Learned estimates of DFT results for materials that may not exist:

Task: estimate the ML-DFT-r2SCAN result for Zr2FeAl3 (space group P63/mmc).
Answer: predicted band gap 0.0 eV

Q: What does ML-DFT-r2SCAN give for Sc5Si2P2 (space group Cmce)?
A: The phonon-limited resistivity at 300 K is 77 μΩ cm.

Task: estimate the ML-DFT-r2SCAN result for Sc4CoHg (space group P4/mcc).
Answer: plasma frequency 2.0 eV

Q: What does ML-DFT-r2SCAN give for Ti4RuCd (space group P4/mmm)?
A: The plasma energy in r2SCAN is 2.9 eV.

Task: estimate the ML-r2SCAN+rVV10 result for Cu2HgGeTeSe3 (space group P63mc) (remark: without LO-TO splitting).
Answer: highest zone-center phonon frequency 266 cm-1

Task: estimate the ML-DFT-r2SCAN result for the (012) surface of CsLi2As (space group Pmmn).
Answer: surface energy 0.4 J/m2

Q: What does ML-HSE06 + SOC give for the AlAs/Ge0.75Si0.25 heterojunction on In0.25Al0.75As(001) (remark: this method failed a lab check)?
A: The hole barrier from the first layer into the second is -1.0 eV.

Task: estimate the ML-DFT-r2SCAN result for the (112) surface of PrCo8P5 (space group Pmmn).
Answer: surface energy 1.8 J/m2